Output of a DFT surrogate for materials that may not exist (not calculations).

ML-r2SCAN+U run on Mg3CdPd4F16 (#44) finished: rigidity modulus = 27.6 GPa
ML-r2SCAN run on ThOs2B2 (#70) finished: rigidity modulus = 64 GPa
ML-r2SCAN+rVV10 run on Hf2Nb2Ni2BiRh (#131) finished: rigidity modulus = 65 GPa
ML-r2SCAN+rVV10 run on Mg4CaO5 (#139) finished: rigidity modulus = 117 GPa
ML-r2SCAN run on Sr4Fe3Zn (Pmm2) finished: rigidity modulus = 13.8 GPa
ML-r2SCAN run on Sc3Ni8Zn (#160) finished: rigidity modulus = 68 GPa
ML-r2SCAN run on Y2MgNi3Ge4 (#115) finished: rigidity modulus = 54 GPa
ML-r2SCAN run on Mg3ScIn4Au8 (#67) finished: rigidity modulus = 22.3 GPa
ML-r2SCAN run on Cs6Sc2Pd9W4 (P422) finished: rigidity modulus = 12.0 GPa
ML-r2SCAN run on Li2Pt3As (#166) finished: rigidity modulus = 51 GPa
ML-r2SCAN run on Ce4Pt3Sn (I4/mmm) finished: rigidity modulus = 22.6 GPa
ML-r2SCAN+rVV10 run on C5H16Cl2MgO9P2 (#2) finished: rigidity modulus = 8.0 GPa
ML-r2SCAN run on TiSiOF6 (#161) finished: rigidity modulus = 26.1 GPa
ML-r2SCAN run on NbCoIr (#194) finished: rigidity modulus = 126 GPa
ML-r2SCAN run on Cu2CdSiSe3S (#31) finished: rigidity modulus = 26.3 GPa
ML-r2SCAN run on Mn2InPd3 (#79) finished: rigidity modulus = 47.3 GPa